Provenance: each value below was estimated by a machine-learned model emulating the named method, and none was calculated or measured. Some random noise has been added.

Density functional theory with ML-HSE06 puts the complex binding energy (sum of the two neutral formation energies minus that of the neutral pair) for Si (Fd-3m) with the Cu_Si substitutional defect sitting right next to substitutional Fe at 0.3 eV.
As for an overlayer of Ru(0001) on TiO2(110) (rutile structure) with 2.6 atoms/nm² of Zr at the buried interface (remark: this method failed a lab check: a work of adhesion's change between two substrates), the relaxed separation work with ML-r2SCAN+rVV10 comes out at about 2.5 J/m2.
Note that the ML-HSE06 pairing energy (isolated neutral defects minus neutral pair, positive if bound) for a defect pair in zinc-blende AlAs with Ag at an interstitial site next to a vacant As site is 3.0 eV.
With the ML-r2SCAN functional, the interfacial segregation energy for one Mo atom in an interstitial position at the boundary between Si(111) and a film of Re (remark: an idealized interface) works out to -2.10 eV.
The ML-HSE06 result for the neutral-interstitial binding energy of a monovacancy with four Al substituted in its first shell in germanium with a single Ru interstitial attached is about 2.5 eV.
ML-HSE06 predicts the association energy (energy released on pairing, with all species neutral) for a defect pair in Si (Fd-3m) with Cr at an interstitial site next to the F-on-Si substitution to be about 2.3 eV.
The ML-HSE06 pair binding energy (energy of the isolated neutral defects minus that of the neutral pair) for one Cl atom in an interstitial position and F at a site normally held by N on neighbouring sites in bulk hexagonal BN is about 6.21 eV.
For the neutral-state binding energy of Ag at an interstitial site next to Fe on the Ge sublattice in germanium, ML-HSE06 yields 1.7 eV.
What does ML-HSE06 give for the binding energy of the Ta_Ga substitutional defect and an interstitial Zr atom on neighbouring sites in zinc-blende GaSb (remark: all defects neutral)? 1.3 eV.
We report the ML-HSE06 pair binding energy (energy of the isolated neutral defects minus that of the neutral pair) for F occupying one O site next to an extra Hf atom between lattice sites in β-Ga2O3 as about -1.4 eV.
Note on interstitial F in the interfacial region of Sc3In/Si(110) (remark: an idealized interface): segregation energy (minimum dopant energy over interface sites minus its energy within the semiconductor) with ML-r2SCAN is -2.53 eV.
With ML-HSE06, the pair binding energy (neutral charge states, negative if unbound) for one Cu atom in an interstitial position directly beside Li on a host lattice site in Ge is 1.6 eV.
For reference, the ML-HSE06 binding energy (cost of moving the two defects far apart, all species neutral) for one Cr atom in an interstitial position and W at a site normally held by Ge on neighbouring sites in Ge (Fd-3m) is 2.4 eV.
With the ML-r2SCAN+rVV10 functional, the relaxed separation energy per unit area for a layer of CuZn(110) on a substrate of K2NiF4-type Sr2TiO4(001) with 1.1e15 atoms/cm² of F sandwiched between them (remark: this method failed a lab check: a work of adhesion's change between two substrates) works out to about 1.5 J/m².
[ML-r2SCAN+rVV10] The relaxed separation work for the interface between Li(110) and Ta2C(0001) (anti-CdI2 structure) containing 0.62 ML of C (remark: this method has passed no lab check, and failed one on pairs that react) is about 2.93 J/m2.
Q: What is the ML-r2SCAN+rVV10 work of separation for the Co(0001)/ThO2(111) (fluorite structure) boundary decorated with 12.7 F atoms per square nanometre (remark: this method failed a lab check: a work of adhesion's change between two substrates)? A: 0.8 J/m².
The entry for a single Sn atom replacing Si at the TiIr/Si(001) interface (remark: an idealized interface) records the ML-r2SCAN minimum segregation energy (interface minus semiconductor interior, at the most favourable site) as -0.43 eV.
